These calculated values have been blurred a little, so none is exact

At the approximate HSE06 level, In migration by the interstitial mechanism in SiGe in F-43m (ordered zinc-blende, charge +1) (remark: In r2SCAN the search met a form with two or more host atoms on other elements' sites, 1.3 eV under the path's top) shows a 3D migration barrier of 1.63 eV.